A fitted model's guesses for known or invented materials (not simulated directly)

When Zr2BAl (space group Cmmm) is calculated with ML-r²SCAN, the reflectance (dip in reflectance) is 45.5 %.
When orthorhombic V3Co2Se3S (space group Cmc21, #36) is calculated with ML-r²SCAN, the reflectance (dip in reflectance) is 40.1 %.
When tetragonal Nb4CoPd3 (space group P4/mmm, #123) is calculated with ML-r²SCAN, the reflectance (dip in reflectance) is 51.1 %.
We ran ML-r²SCAN on tetragonal ZrNb2Pd9 (space group I4/mmm, #139) and found that its reflectance (dip in reflectance) is 52.1 %.